Formula; Symmetry; Theory; Result
Li3Ti4SbO12; R3; ML-r²SCAN; estimated energy band gap 3.38 eV
Ba3Li2Sm2O8; P-1, No. 2; ML-r²SCAN and HSE06; low-frequency dielectric constant 23.1